Machine-learning estimates, not calculations

Task: estimate the ML-predicted r2SCAN+rVV10 result for cubic RuAl(111) on top of hexagonal ZnS(0001)B (remark: this method failed a lab check: work of separation).
Answer: work per unit area to separate the interface into two free surfaces 2.32 J m⁻²